Estimates, from a fitted model

ML-estimated elastic constant C12 [GPa]
Fe0.4Co0.6, 148
PbMg0.2Nb0.8O3, 72
Al0.05Bi1.95Te3, 21.2
Ti0.79V0.21, 93
CdPt2, 155
KBaBr3, 10.3
CsEuICl2, 10.9
Fe0.89Ni0.11, 129
Co0.2Ni0.8, 153
CsBrI4Sn, 5.1
In0.91Pb0.09, 36.0
Ho(HS)3, 25.4
Sm3FeO6, 87
Hf0.94Zr0.06Si0.967, 94
FeIO3 (R-3c), 64
LuNi2CN2, 137
Li3GaO3, 53
CsRbCl2 (Fm-3m), 7.1
ScP3F18 (P-3c1), 5.6
K2MgTiO4, 47.6
F2, 3.57
Al2.91Pt1.09, 94
Sr12SmPSe6S10, 25.9
indium arsenate (InAsO4), 70
NdSbO4, 79
V7Cu, 127
Ge2Co, 77
Sb5.63Mo3Se1.37, 73
TaF2, 83
SrCdB4 (F-43m), 41.6
O17Sm2Sr6Ti4, 89
Ba1.524Sr0.2H2.447I, 16.0